Estimated by a model fitted to DFT

Q: What does ML-HSE06 give for N on O's site next to interstitial C in alpha-Al2O3 in R-3c?
A: The E_bind (neutral pair from neutral constituents, energy released on pairing) is 3.09 eV.

Task: estimate the estimated HSE06 result for a complex of tin incorporated on the hafnium sublattice and yttrium incorporated on the hafnium sublattice in hafnon (hafnium orthosilicate).
Answer: E_bind (Sn_Hf^{0} + Y_Hf^{0} ⇌ (Sn_Hf-Y_Hf)^{0}, energy released on pairing) 0.16 eV

Q: What does ML-HSE06 give for B on C's site next to Te on C's site in C in Fd-3m?
A: The E_bind (B_C^{-} + Te_C^{2+} ⇌ (B_C-Te_C)^{+}, energy released on pairing) is 2.92 eV.

Task: estimate the ML-predicted HSE06 result for C on Si's site next to Mg on Si's site in β-Si3N4 in P63/m.
Answer: E_bind (C_Si^{2-} + Mg_Si^{2-} ⇌ (C_Si-Mg_Si)^{4-}, energy released on pairing) -1.02 eV

Q: What does ML-HSE06 give for a complex of substitutional platinum and the manganese interstitial in elemental silicon (Si)?
A: The E_bind (Pt_Si^{-} + Mn_i^{+} ⇌ (Pt_Si-Mn_i)^{0}, energy released on pairing) is 1.45 eV.

Q: What does surrogate HSE06 give for a complex of calcium incorporated on the gallium sublattice and the potassium interstitial in gallium(III) nitride (GaN)?
A: The E_bind (Ca_Ga^{0} + K_i^{+} ⇌ (Ca_Ga-K_i)^{+}, energy released on pairing) is 0.36 eV.

Q: What does ML-estimated HSE06 give for a complex of lanthanum incorporated on the zirconium sublattice and silicon incorporated on the zirconium sublattice in ordered Hf0.5Zr0.5O2 in Pc, monoclinic (compositionally ordered alloy)?
A: The E_bind (La_Zr^{-} + Si_Zr^{2-} ⇌ (La_Zr-Si_Zr)^{3-}, energy released on pairing) is 0.04 eV.

Q: What does estimated HSE06 give for a complex of hafnium incorporated on the tin sublattice and hafnium incorporated on the tin sublattice in α-stannous oxide?
A: The E_bind (Hf_Sn^{0} + Hf_Sn^{0} ⇌ (Hf_Sn-Hf_Sn)^{0}, energy released on pairing) is 0.11 eV.